OP$_{2}$Ra$_{4}$ (110) (space group Cmce), from the bulk band edges; ML-r²SCAN+rVV10; conduction band minimum below the vacuum level: 1.51 eV
BaMg4Zn (space group Pmma); ML-r2SCAN; visible transmittance T$_{vis}$ at a film thickness of 10 nm: 22.5 %